Machine-learning estimates for known or invented materials (not simulated directly).

* tetragonal ordered Sr0.5Ca0.5Se [P4/nmm], Ni dopant on a Sr site (Ni_Sr), optimal growth conditions for forming the defect: ML-r²SCAN+rVV10 with HSE06 band edges (remark: further charges may be stable) formation energy with Fermi level in mid gap 1.40 eV
* bilayer NbFeTe4: ML-r²SCAN+rVV10 (remark: this method failed a lab check) work of separation 0.365 J/m²
* orthorhombic Ga2LaRh [Cmcm], (1 1 1)-oriented surface: ML-DFT (r2SCAN) work function 3.61 eV
* orthorhombic Cr2F12Mg3 [P21212]: ML-DFT (r2SCAN) electronic permittivity by r2SCAN 2.24
* rhombohedral La2Rh7 [R-3m], interchange of one La atom and one Rh atom, charge: 0: ML-DFT (r2SCAN) energy to exchange two nearby atoms 2.30 eV
* triclinic cadmium pyrotantalate [P-1]: ML-DFT (r2SCAN) electronic permittivity 4.36
* monoclinic LaMnO6SbSr [Pc]: ML-DFT (r2SCAN) shear modulus 63 GPa
* Ti [P63/mmc], dilute Hf solute: ML-DFT (r2SCAN) heat of solution from its element 0.19 eV